crystal; symmetry; case; method; remark; result
melt-quenched amorphous H₂₂N₁₈Ti₁₅W₄₅ (2.725 g/cc); -; -; ML-r2SCAN+rVV10; a learned potential made the glass; Young's modulus (Y) 300 GPa
hexagonal Ru₃As₂; P6₃/mmc, hexagonal; -; ML-r2SCAN+rVV10; -; bulk modulus 227 GPa
triclinic Ti₄CoCuIr₃; P1̄, triclinic; -; ML-r²SCAN; -; average linear thermal expansivity at T = 300 K 8 ppm/°C
tetragonal PrOI; P4/nmm, tetragonal; sulfur substitutional on iodine; ML-r2SCAN+rVV10 with HSE06 band edges; "further charges may be stable; 4f levels left out"; (0/+1) thermodynamic transition level above the valence band edge 1.0 eV
orthorhombic KTe₂InS₄; I222, orthorhombic; -; ML-r2SCAN+rVV10; -; electron effective mass 0.6 m_0
monoclinic Ba₂SiSe₄; P2₁/c, monoclinic; -; ML-r2SCAN+rVV10; -; bulk modulus 33 GPa
monoclinic Co₅Sb; C2, monoclinic; -; ML-r²SCAN; -; bulk modulus 154 GPa
Be dissolved in Al at 900 K; -; -; ML-r²SCAN; -; Gibbs free energy of grain boundary segregation -0.4 eV
(001)-oriented tetragonal CoNiPd₃Rh surface; P4/nmm, tetragonal; -; ML-r²SCAN; -; WF 4.8 eV
tetragonal K₉SbAs₂S₁₂; I4̄2m, tetragonal; -; ML-r²SCAN; -; modulus of rigidity (G) 9 GPa
orthorhombic Bi₃ScO₆; Cmc2₁, orthorhombic; migration of the oxygen vacancy, ion charge: -2, path: the easiest; ML-r2SCAN on a learned potential's paths; -; migration energy ΔE_m 0.5 eV
GaAs₀.₅Sb₀.₅/AlAs₀.₅₆₂₅Sb₀.₄₃₇₅ heterostructure (substrate: In₀.₅Al₀.₅As(001)); -; -; ML-HSE06 + spin-orbit coupling; this method failed a lab check; barrier height for electrons going from GaAs₀.₅Sb₀.₅ to AlAs₀.₅₆₂₅Sb₀.₄₃₇₅ 0.3 eV
tetragonal SrTiSi₃; I4mm, tetragonal; -; ML-r²SCAN; -; bulk modulus 83 GPa
(010)-oriented orthorhombic C₈H₁₆B₂CaN₄ surface; Ccce, orthorhombic; -; ML-r²SCAN; -; IP 4.8 eV
monoclinic CsK₃Nb₄Se₄O₂₄; C2, monoclinic; neutral oxygen vacancy, O-rich; ML-HSE06; -; energy of formation 0.8 eV
melt-quenched amorphous Te₀.₆₅Zn₀.₂₄Ga₀.₁₁O₁.₇₀₅; -; -; ML-r2SCAN+rVV10; a learned potential made the glass; ΔE_form -1.3 eV per atom